Surrogate-model predictions

When C on Ge's site next to Te on Ge's site in diamond-cubic Ge (Fd-3m) is calculated with ML-DFT-HSE06, the pair binding energy (n-type limit, EF = Ec, energy released on pairing) is 0.42 eV.

When Fe_i–Cd_In in ZB indium monophosphide is calculated with ML-DFT-HSE06 (remark: shallow levels aren't counted), the (+/0) donor level above the valence band is 0.58 eV.

We ran ML-predicted DFT-HSE06 on Te on O's site next to a vacancy of O in HfO2 (Pca21) (remark: shallow levels aren't counted) and found that its (0/2-) transition level above the valence band is 5.25 eV.

We ran surrogate DFT-HSE06 on H_i–Ca_B in c-boron nitride (remark: shallow levels aren't counted) and found that its (+/0) donor level below the conduction band is 5.43 eV.

We ran estimated DFT-HSE06 on Nb on Si's site next to Ti on Si's site in ZrSiO4 (I41/amd) (remark: shallow levels aren't counted) and found that its (+/0) donor level below the conduction band is 1.94 eV.

When Co_i–Ta_In in c-diindium trioxide is calculated with estimated DFT-HSE06, the pair binding energy (Ta_In^•• + Co_i^•• ⇌ (Ta_In-Co_i)^••••, energy released on pairing) is -1.49 eV.

We ran estimated DFT-HSE06 on Mg_Ge–Ag_Ge in rutile germanium(IV) oxide and found that its pair binding energy (Ag_Ge′ + Mg_Ge′′ ⇌ (Ag_Ge-Mg_Ge)′′′, energy released on pairing) is -0.1 eV.

When Sc_Si–Sc_C in beta-carborundum is calculated with ML-predicted DFT-HSE06 (remark: shallow levels aren't counted), the (0/-) acceptor level below the conduction band is 0.39 eV.

We ran ML-DFT-HSE06 on a pair made of a vanadium interstitial and a substitutional In impurity at the Sc site in cubic scandium sesquioxide and found that its pair binding energy (In_Sc^× + vanadium_i^× ⇌ (In_Sc-vanadium_i)^×, energy released on pairing) is 0.4 eV.

When Sn interstitial migration in fluorite-type calcium difluoride (Fm-3m, #225) (net charge +4) is calculated with ML-estimated DFT-HSE06, the migration barrier is 2.63 eV.

When a pair made of a vanadium interstitial and a Cr interstitial in elemental silicon-I is calculated with surrogate DFT-HSE06, the pair binding energy (Cr_i^× + vanadium_i^× ⇌ (Cr_i-vanadium_i)^×, energy released on pairing) is 1.11 eV.

We ran ML-predicted DFT-HSE06 on Si_Al–Ba_Al in wurtzite aluminium nitride (P6_3mc, #186) (remark: shallow levels aren't counted) and found that its (2+/+) double donor level above the valence band is 0.58 eV.